{"compound": "amorphous Si81Ni19 oxide", "method": "ML-r²SCAN", "remark": "a learned potential made the glass", "total dielectric constant (electronic + ionic)": 4.43}
{"compound": "amorphous Zr–N (45 at.% Zr and 55 at.% N, 2.994 g/cm3)", "method": "ML-r²SCAN", "remark": "a learned potential made the glass", "total dielectric constant (electronic + ionic)": 20.0}
{"compound": "amorphous La–In–Se (52 at.% La, 20 at.% In and 28 at.% Se)", "method": "ML-r²SCAN", "remark": "a learned potential made the glass", "total dielectric constant (electronic + ionic)": 22.3}
{"compound": "amorphous Al32Zr29Si20Bi19 oxynitride with 49% N", "method": "ML-r²SCAN", "remark": "a learned potential made the glass", "total dielectric constant (electronic + ionic)": 17.8}
{"compound": "amorphous Si57Al29Sr8Mg6 oxide", "method": "ML-r²SCAN", "remark": "a learned potential made the glass", "total dielectric constant (electronic + ionic)": 5.87}
{"compound": "amorphous Lu-Hf-O-N (cation ratio Lu:Hf = 67:33, N/(N+O) = 0.43)", "method": "ML-r²SCAN", "remark": "a learned potential made the glass", "total dielectric constant (electronic + ionic)": 19.8}
{"compound": "amorphous Zr-Hf-O-N (cation ratio Zr:Hf = 75:25, N/(N+O) = 0.5)", "method": "ML-r²SCAN", "remark": "a learned potential made the glass", "total dielectric constant (electronic + ionic)": 28.8}
{"compound": "amorphous TiTaYAlOx (Ti:Ta:Y:Al = 48:40:7:5)", "method": "ML-r²SCAN", "remark": "a learned potential made the glass", "total dielectric constant (electronic + ionic)": 22.5}
{"compound": "amorphous SrZrOx (Sr:Zr = 62:38)", "method": "ML-r²SCAN", "remark": "a learned potential made the glass", "total dielectric constant (electronic + ionic)": 15.8}
{"compound": "amorphous Si66Co19Zr15 oxynitride with 34% N", "method": "ML-r²SCAN", "remark": "a learned potential made the glass", "total dielectric constant (electronic + ionic)": 8.9}
{"compound": "amorphous Sn–Te–Se (25 at.% Sn, 18 at.% Te and 57 at.% Se)", "method": "ML-r²SCAN", "remark": "a learned potential made the glass", "total dielectric constant (electronic + ionic)": 17.3}
{"compound": "amorphous ZnZrSiMgOx (Zn:Zr:Si:Mg = 85:6:5:4)", "method": "ML-r²SCAN", "remark": "a learned potential made the glass", "total dielectric constant (electronic + ionic)": 12.6}